According to ML-r2SCAN+rVV10, Be1 I4 Sr1 in Pnma has an estimated band gap Eg of 4.01 eV.

At the ML-DFT (r2SCAN) level, Cr4Ca15Ga in P4/mmm shows an estimated band gap Eg of 0.00 eV.

At the ML-DFT (r2SCAN) level, Ru48 Ti1 W15 in Fmm2 shows an estimated band gap Eg of 0.00 eV.

At the ML-DFT (r2SCAN) level, S1 Zr3 in I-4 shows an estimated band gap Eg of 0.00 eV.

At the ML-DFT (r2SCAN) level, Ir1 La6 Pu2 Ta1 in C2 shows an estimated band gap Eg of 0.00 eV.

At the ML-DFT (r2SCAN) level, BaB4Te7 in Pmn21 shows an estimated band gap Eg of 1.38 eV.

According to ML-DFT (r2SCAN), HfAg3Sn2 in Fmm2 has an estimated band gap Eg of 0.00 eV.

According to ML-r2SCAN+rVV10, Hf6 N3 Zn1 in P2_1/m has an estimated band gap Eg of 0.00 eV.

At the ML-r2SCAN+rVV10 level, Cs4 O12 Zr5 in Cmcm shows an estimated band gap Eg of 4.33 eV.

According to ML-vdW-DF-cx, Ge1 P2 S3 Y6 in C2/m has an estimated band gap Eg of 0.00 eV.

According to ML-DFT (r2SCAN), Mg3 N1 Zr4 in Pmm2 has an estimated band gap Eg of 0.00 eV.

According to ML-DFT (r2SCAN), C1 Pd1 Se2 Y15 in I-42m has an estimated band gap Eg of 0.00 eV.